ML-HSE gives amorphous Ge14Si4Te82 (remark: a learned potential made the glass) an estimated E$_{g}$ excluding tail states of 1.3 eV. ML-r²SCAN gives Ge2 Nd1 Pt1 Ru1 (P4/nmm) a formation energy from the elements of -0.9 eV atom⁻¹.